Surrogate-model predictions

Ni on Zr's site next to interstitial Cu in monoclinic ZrO2 (P21/c) was studied in ML-estimated HSE06, where its binding energy for E_F pinned at mid-gap equals 1.54 eV.